# Learned estimates of DFT results (not calculations)

1. MgCoBr4 (space group #10): ML-r2SCAN+U+rVV10 mh 2.0 m_e
2. Ca3MoO6 (space group #148): ML-r2SCAN (remark: without LO-TO splitting) highest-frequency Γ mode without LO–TO splitting 780 cm-1
3. Ca2V2O7 (space group #12): ML-r2SCAN+U (remark: without LO-TO splitting) highest-frequency Γ mode without LO–TO splitting 952 cm-1
4. InAs/In0.625Al0.375As0.75Sb0.25 heterojunction, (001) orientation, at the in-plane lattice constant of MgS0.45Se0.55: ML-HSE06 with spin–orbit coupling (remark: this method failed a lab check) conduction-band edge of the second layer above that of the first layer 0.6 eV
5. interface between Re(0001) and ZrSiO4(100): ML-r2SCAN+rVV10 with HSE06 band edges Schottky barrier Φn 2.1 eV
6. CsIn3Se2Br2 (space group R-3): ML-HSEsol heat of formation -0.9 eV atom⁻¹
7. Zn2Ti3O8 (space group P4332), interstitial Gd: ML-HSE06 (remark: further charges may be stable; 4f levels left out) (+/0) donor level above the valence band 4.2 eV
8. amorphous HfO2-doped La2O3 (11.3 mol% HfO2): ML-r2SCAN+rVV10 (remark: a learned potential made the glass) Young's modulus of elasticity 79 GPa
9. a-Al0.7Ti0.3ON0.43 on top of GaN: ML-r2SCAN with hybrid band edges (remark: a learned potential made the glass; this method failed a lab check) conduction band discontinuity (barrier for electrons) 1.1 eV
10. Sr3Mg4Ag4 (space group #71), v_Sr[0], Sr-rich: ML-r2SCAN formation enthalpy 2.0 eV
11. VB2 (space group #191), Va_B[0], B-rich: ML-r2SCAN formation enthalpy 0.9 eV
12. C15H14FNO4 (space group #7): ML-r2SCAN mh 11 m_e